Machine-learning estimates, not calculations

At the estimated HSE level, Pt on Si's site next to interstitial vanadium (V, which isn't a vacancy) in diamond cubic Si (space group Fd-3m) shows a binding energy (positive if they attract) (Pt_Si(-1) + vanadium_i(+1) → Pt_Si–vanadium_i(0)) of 1.47 eV.
According to estimated HSE06, a complex of Zn in place of one In atom and a Cl interstitial in bixbyite In2O3 has a binding energy (positive if they attract) (Fermi level at the host's own trapped hole's level) of 0.3 eV.
According to ML-predicted HSE06, the Cu_i-Na_i pair in α-quartz SiO2 has an association energy for Cu_i(+1) + Na_i(+1) → Cu_i–Na_i(+2) of -0.97 eV.
At the ML-predicted HSE06 level, the Ca_In-N_O pair in InGaZnO4 (space group P2/m) (an ordered alloy) shows a binding energy of the complex formed via Ca_In(-1) + N_O(0) → Ca_In–N_O(-1) of -0.18 eV.
At the ML-HSE06 level, the 1NN complex of substitutional La on the Al site with the Si_Al substitutional defect in 2H-AlN shows an equilibrium binding energy at mid-gap of 0.22 eV.
According to ML-predicted HSE06, S substituting for C in the first coordination shell of an extra Li atom between lattice sites in 4H-SiC (space group P63mc) has a binding energy for E_F pinned at mid-gap of -0.82 eV.
According to ML-HSE06, the Al_Si-Y_Zr pair in ZrSiO4 (space group I41/amd) has a pair binding energy (Al_Si(0) + Y_Zr(0) → Al_Si–Y_Zr(0)) of 0.37 eV.
According to estimated HSE06, one Cl atom in place of a host C atom next to the Na interstitial in diamond has a binding energy in the neutral charge state of 3.64 eV.
At the surrogate HSE06 level, a nearest-neighbor pair of Sn at a Zn site and substitutional N on the O sublattice in B4 ZnO shows a binding energy at E_F = the conduction band's bottom of 1.59 eV.
At the estimated HSE06 level, Te replacing a Ge atom next to an extra, interstitial Ni atom in germanium shows a reaction energy gain for Te_Ge(+2) + Ni_i(0) + e⁻ → Te_Ge–Ni_i(+1) of -0.01 eV.
At the estimated HSE06 level, a Be_i interstitial beside a Si_N substitution in wurtzite GaN (space group P63mc) shows a binding energy in the neutral charge state of 3.24 eV.
According to surrogate HSE06, a vacancy on the Ti site beside S replacing an O atom in rutile TiO2 (space group P42/mnm) has a binding energy of the pair in charge state 0 of 2.9 eV.